Learned estimates of DFT results for materials that may not exist:

Within ML-r²SCAN+U shifted to the HSE06 gap, UGeCl6 [R-3] is found to have a refractive index perpendicular to the c axis at 589 nm of 2.08.